monoclinic N2PoSe2 (space group C2/m) / ML-r2SCAN+rVV10 / elastic constant (C33) 14 GPa
trigonal Co4Sn3V3 (space group P3m1) / ML-r2SCAN / elastic constant (C33) 251 GPa
Y5Ir2In (space group I4/mcm) / ML-r2SCAN / elastic constant (C33) 88 GPa
SnRuS (space group P21/c) / ML-r2SCAN / elastic constant (C33) 190 GPa